Neural-network predictions for real and hypothetical materials (not simulated directly).

## CaIn4Se6S (I422)
ML-r²SCAN+rVV10 results
mh*: 0.89 m₀